Predictions of a model fitted to DFT for possibly hypothetical materials

[ML-DFT (r2SCAN)] Al4In17Co3Ni3Pd10 (Pmmm): interband ε2 (0.75 eV) = 39.9